Machine-learning estimates, not calculations

Ta2Ni(110)/ruthenium diselenide (100) junction by estimated r2SCAN+rVV10 (remark: this method failed a lab check: work of separation) => work of separation 3.45 J/m²
FeNi3(100)/tetragonal molybdenum dioxide (001) junction by estimated r2SCAN+rVV10 => work of separation 3.09 J/m²
YPt3(100)/CuAu3(111) junction by estimated r2SCAN+rVV10 => work of separation 3 J/m²
titanium silicon carbide (0001)/SrPd5(11-21) junction by estimated r2SCAN+rVV10 => work of separation 4.41 J/m²
yttrium monosilicide (111)/cadmium oxide (100) junction by estimated r2SCAN+rVV10 (remark: this method failed a lab check: work of separation) => work of separation 1.85 J/m²
zinc fluoride (100)/beryllium telluride (110) junction by estimated r2SCAN+rVV10 => work of separation 1.27 J/m²
cobalt disilicide (110)/VRh3(111) junction by estimated r2SCAN+rVV10 => work of separation 4.62 J/m²
indium monosulfide (100)/magnesium silicon arsenide (101) junction by estimated r2SCAN+rVV10 => work of separation 0.79 J/m²
PrMg2(111)/dititanium carbide (111) junction by estimated r2SCAN+rVV10 => work of separation 2.95 J/m²
TiAlN2(001) [rock salt (100)]/cobalt monosilicide (100) junction by estimated r2SCAN+rVV10 => work of separation 2.49 J/m²
Pnma LaAsTe(101) on R-3m Sr2NI(11-20) by estimated r2SCAN+rVV10 => work of separation 1.08 J/m²
cesium(110)/lanthanum gallate (100) junction by estimated r2SCAN+rVV10 (remark: this method failed a lab check: work of separation) => work of separation 0.56 J/m²
α-W(111)/hexagonal zinc sulfide (0001)A junction by estimated r2SCAN+rVV10 (remark: this method failed a lab check: work of separation) => work of separation 2.11 J/m²
Ru7B3(0001)/yttrium orthovanadate (100) junction by estimated r2SCAN+rVV10 (remark: this method failed a lab check: work of separation) => work of separation 1.39 J/m²
I-42d CdGeAs2(110) on Fm-3m SrS(100) by estimated r2SCAN+rVV10 => work of separation 0.46 J/m²
Pm-3m SrTiO3(100) on P63/mmc CuScO2(11-20) by estimated r2SCAN+rVV10 => work of separation 1.6 J/m²
P6/mmm VB2(10-12) on P63/mmc InGaO3(11-20) by estimated r2SCAN+rVV10 (remark: this method failed a lab check: work of separation) => work of separation 2.58 J/m²
lead selenide (110)/silver indium selenide (110) junction by estimated r2SCAN+rVV10 => work of separation 0.75 J/m²
Na(110) on TiSi(210) (FeB structure) by estimated r2SCAN+rVV10 (remark: this method has passed no lab check, and failed one on pairs that react) => work of separation 1.11 J/m²
CoGa(110)/copper tantalum telluride (110) junction by estimated r2SCAN+rVV10 (remark: this method failed a lab check: work of separation) => work of separation 1.05 J/m²
potassium tetrachloropalladate(II) (001)/indium phosphide (110) junction by estimated r2SCAN+rVV10 => work of separation 0.22 J/m²
zirconium ditelluride (0001)/MgAl2C2(0001) junction by estimated r2SCAN+rVV10 (remark: this method failed a lab check: work of separation) => work of separation 0.61 J/m²
ruthenium(10-10)/calcium pyrovanadate (001) junction by estimated r2SCAN+rVV10 (remark: this method failed a lab check: work of separation) => work of separation 1.4 J/m²
AlB2-type yttrium disilicide (10-10)/titanium trisulfide (001) junction by estimated r2SCAN+rVV10 (remark: this method failed a lab check: work of separation) => work of separation 0.35 J/m²
Ti3InN(100)/beryllium telluride (110) junction by estimated r2SCAN+rVV10 (remark: this method failed a lab check: work of separation) => work of separation 1.43 J/m²
tin dioxide (101)/strontium orthovanadate (0001) junction by estimated r2SCAN+rVV10 => work of separation 1 J/m²
P63/mmc MnAs(10-11) on P2/c InNbO4(010) by estimated r2SCAN+rVV10 (remark: this method failed a lab check: work of separation) => work of separation 1.01 J/m²
Im-3m Cr(100) on P63/mmc Ru(10-11) by estimated r2SCAN+rVV10 => work of separation 4.63 J/m²
ditungsten carbide (101)/thallium(III) fluoride (010) junction by estimated r2SCAN+rVV10 (remark: this method failed a lab check: work of separation) => work of separation 4.65 J/m²
Fm-3m HoTe(100) on Fm-3m Ir2P(100) by estimated r2SCAN+rVV10 => work of separation 2.99 J/m²
P4/mmm MnPt(001) on I4/mmm MoSi2(001) by estimated r2SCAN+rVV10 => work of separation 3.55 J/m²
AlTi4N3(0001)/Cs2Se3(110) junction by estimated r2SCAN+rVV10 (remark: this method failed a lab check: work of separation) => work of separation 1.43 J/m²